Estimated by a model fitted to DFT

Task: estimate the surrogate r2SCAN+rVV10 result for P63/mmc Pt2Si3(0001) on R32 Ni3S2(10-11).
Answer: work of separation W_sep 1.62 J/m2

Q: What does surrogate r2SCAN+rVV10 give for Mo (111) on a SnS (100) substrate (remark: this method failed a lab check: work of separation)?
A: The work of separation W_sep is 2.55 J/m2.

Task: estimate the surrogate r2SCAN+rVV10 result for TiTc (110) on a Te2SO7 (010) substrate (remark: this method failed a lab check: work of separation).
Answer: work of separation W_sep 0.84 J/m2

Task: estimate the surrogate r2SCAN+rVV10 result for Na (110) on an In (001) substrate.
Answer: work of separation W_sep 0.96 J/m2